Throughout this document, values are a machine-learned model's estimates of what the named functional would produce, not calculations or measurements. Some random noise has been added.

The surrogate r2SCAN+rVV10 data give the relaxed work of separation for the platinum(001)/rutile-type ruthenium dioxide (110) junction incorporating O at 7.1 atoms per nm² (remark: this method has passed no lab check, and failed one on pairs that react) as about 1.5 J/m².
For an interstitial H atom sitting between the a-HfTiO4 film and the silicon(001) surface (remark: an idealized interface; a learned potential made the glass), surrogate r2SCAN gives the segregation energy (dopant energy at the best interface site minus that inside the semiconductor) as -0.6 eV.
Question: For one N atom in an interstitial position at the interface of scandium on SiGe(110) (remark: an idealized interface), what is the interface segregation energy in surrogate r2SCAN? Answer: about -2.6 eV.
Property: relaxed work of separation (cost per unit area of detaching the film, with the impurity on the more favourable face); system: the interface between tin(100) and FeB-type titanium monosilicide (001) containing 0.62 ML of B (remark: this method has passed no lab check, and failed one on pairs that react); surrogate r2SCAN+rVV10 value: 1.5 J/m².
In the surrogate r2SCAN description of a single H interstitial at the plane of contact between a-Al2Si2O7 and germanium(001) (remark: an idealized interface; a learned potential made the glass), the minimum segregation energy (interface minus semiconductor interior, at the most favourable site) is -2.16 eV.
Evaluating the cumulative binding energy for the ZnAl2V complex in diamond-cubic Ge (Fd-3m) (remark: all defects neutral) with surrogate HSE06 gives about 2.1 eV.
System: one S atom in an interstitial position located at the SiGe(110)/gadolinium monosilicide boundary (remark: an idealized interface); functional: surrogate r2SCAN; segregation energy (dopant energy at the best interface site minus that inside the semiconductor): -6.3 eV.
At the surrogate HSE06 level, the trap binding energy (last interstitial only, all species neutral, positive if trapped) for the Ti_i defect held at the Mg4V cluster in diamond cubic silicon (Fd-3m, cubic) is 2.3 eV.
The segregation energy (dopant energy at the best interface site minus that inside the semiconductor) that surrogate r2SCAN assigns to an interface between RhGa and SiGe(110) containing interstitial Ti (remark: an idealized interface) is about -1.8 eV.
Our surrogate r2SCAN estimate of the minimum segregation energy (interface minus semiconductor interior, at the most favourable site) for the Te_Si substitutional defect at the vanadium nitride (rock salt)/silicon(001) interface (remark: an idealized interface) is about -3.31 eV.
[surrogate HSE06] The binding energy of the complex (isolated defects minus complex) for neutral pair from neutral constituents for the Zn interstitial paired with the W interstitial in alpha-alumina (R3̄c) is -0.15 eV.
Q: What is the surrogate r2SCAN work of separation (relaxed separated slabs minus the joined interface, per unit area, with the impurity on its preferred side) for cobalt(0001) on indium oxide (11-20) (corundum type) with O at 0.61 monolayer coverage trapped beneath the film (remark: not checked against measurements)? A: about 0.1 J/m².
With exchange and correlation described by surrogate HSE06, the Eb (neutral defects, isolated defects minus complex) for the (Li_i + Zr_Ge) complex in zinc-blende SiGe (atomically ordered alloy) is 1.09 eV.
What does surrogate HSE06 give for the pair binding energy for neutral defects (energy released on pairing) of a vacancy of Si next to Au on Ge's site in zinc-blende SiGe (F-43m, an ordered alloy)? 1.63 eV.
Here the segregation energy (dopant energy at the best interface site minus that inside the semiconductor) for Li at an interstitial site at the silicon(001) face beneath a layer of RhGa (remark: an idealized interface) is given by surrogate r2SCAN as -0.5 eV.
For one N atom in an interstitial position at the interface between yttrium and germanium(111) (remark: an idealized interface), we find the surrogate r2SCAN interface segregation energy to be -3.6 eV.
